Crystal	Space group	Case	Functional	Remark	E_vac − E_VBM [eV]
orthorhombic LiBaGdO3	Cmcm	(0 4 1)-oriented surface, from the bulk band edges	ML-DFT-r2SCAN	-	4.02
orthorhombic Ag3TaTe2Se2	Cmm2	(1 1 0)-oriented surface, from the bulk band edges	ML-DFT-HSE06	-	4.60
tetragonal Cs2ZrIBr5	I4mm	(1 1 2)-oriented surface, from the bulk band edges	ML-DFT-HSE06	-	6.71
orthorhombic CuCo3O8	Iba2	(0 1 0)-oriented surface, from the bulk band edges	ML-r²SCAN+U	-	7.34
KMnP3O9	P-6c2	(11-20) surface, from the bulk band edges	ML-r²SCAN+U	-	7.11
orthorhombic ordered Hg0.5Zn0.5Te	Pmc21	(1 1 0)-oriented surface, from the bulk band edges	ML-DFT-HSE06	-	5.35
tetragonal KRbPrNbO5	P4/nmm	(1 0 0)-oriented surface, from the bulk band edges	ML-DFT-HSE06	4f levels left out	4.51
orthorhombic Ba3Pb2O7	Cmc21	(5 1 0)-oriented surface, from the bulk band edges	ML-DFT-r2SCAN	-	4.76